## Na₂ZnGeTe₂Ca₂ [C2]
ML-r2SCAN, of the electrons alone, at long wavelengths results
birefringence: 0.371

## YGaO3 [Imma]
ML-r²SCAN results
birefringence: 0.064